Learned estimates of DFT results for real and hypothetical materials (not simulated directly)

Crystal; Space group; Method; Electron effective mass [m_0]
AgF2Cl5; P1; ML-r2SCAN+rVV10; 1.47